Values estimated by a neural network for possibly hypothetical materials.

Ba3Cu3MoRb6Ti (P21/m, No. 11) by ML-PBEsol + spin-orbit coupling → electron-phonon resistivity at 300 K 66 micro-ohm cm
LaNiPdAl (R3m) by ML-PBEsol → electron-phonon resistivity at 300 K 21.0 micro-ohm cm
Ni3Zn (I4/mmm, No. 139) by ML-PBEsol → electron-phonon resistivity at 300 K 5.5 micro-ohm cm
LaAu6H (P-6m2) by ML-r2SCAN → electron-phonon resistivity at 300 K 30.0 micro-ohm cm
Ca2LaS3 (Pm, No. 6) by ML-r2SCAN → electron-phonon resistivity at 300 K 36.1 micro-ohm cm
Cu3Ge10Lu3Ni6 (Pmm2, No. 25) by ML-PBEsol → electron-phonon resistivity at 300 K 26.0 micro-ohm cm
In3O6Si (Cmc21, No. 36) by ML-r2SCAN → electron-phonon resistivity at 300 K 40.8 micro-ohm cm
KNi5 (P6/mmm) by ML-PBEsol → electron-phonon resistivity at 300 K 12.9 micro-ohm cm
silver metagermanate (Imm2, No. 44) by ML-PBEsol + spin-orbit coupling → electron-phonon resistivity at 300 K 71 micro-ohm cm
In2B (C2/m) by ML-r2SCAN → electron-phonon resistivity at 300 K 14.0 micro-ohm cm
AlPb2Ti5 (P6/mmm, No. 191) by ML-PBEsol + spin-orbit coupling → electron-phonon resistivity at 300 K 85 micro-ohm cm
CNbSc7Si2 (C2/c, No. 15) by ML-r2SCAN → electron-phonon resistivity at 300 K 192 micro-ohm cm
MnZn (Pm-3m, No. 221) by ML-r2SCAN → electron-phonon resistivity at 300 K 12.9 micro-ohm cm
Ir3Mn (P63/mmc, No. 194) by ML-r2SCAN → electron-phonon resistivity at 300 K 38.3 micro-ohm cm
Ba2Sr2LiMgIn9 (P4mm) by ML-r2SCAN → electron-phonon resistivity at 300 K 34.8 micro-ohm cm
ZrInN (P4/nmm) by ML-r2SCAN → electron-phonon resistivity at 300 K 29.1 micro-ohm cm
AsS2Y3 (Immm, No. 71) by ML-PBEsol → electron-phonon resistivity at 300 K 16.7 micro-ohm cm
Al8Fe4Sc (I4/mmm, No. 139) by ML-PBEsol → electron-phonon resistivity at 300 K 21.7 micro-ohm cm
Li2MoP12Ta9 (Imm2, No. 44) by ML-PBEsol → electron-phonon resistivity at 300 K 73 micro-ohm cm
AlRh2Y (Fm-3m, No. 225) by ML-r2SCAN → electron-phonon resistivity at 300 K 11.7 micro-ohm cm
CdCr3 (P63/mmc, No. 194) by ML-PBEsol → electron-phonon resistivity at 300 K 71 micro-ohm cm
ordered Hf0.5Ti2.5C2 (C2/m, No. 12) by ML-r2SCAN → electron-phonon resistivity at 300 K 66 micro-ohm cm
Cu5Se3 (P42/n) by ML-r2SCAN → electron-phonon resistivity at 300 K 77 micro-ohm cm
ZrSc3Zn8Ni4RuRh (P21/m) by ML-r2SCAN → electron-phonon resistivity at 300 K 40.2 micro-ohm cm